Properties predicted by machine learning for materials that may not exist (not first-principles results).

| crystal | space group | functional | ΔH_f [eV atom⁻¹] |
|---|---|---|---|
| Ba6Na3Ca6Sc4O26 | Pmc21 | ML-r²SCAN | -2.7 |
| tetragonal Sr₂Au₃Ga₄In | No. 115 | ML-r²SCAN | -0.6 |
| cubic ordered BaS₀.₇₅Se₀.₂₅ | No. 215 | ML-HSE06+D3 | -2.2 |
| orthorhombic tin tungstate (SnWO₄) | No. 52 | ML-r²SCAN | -2.0 |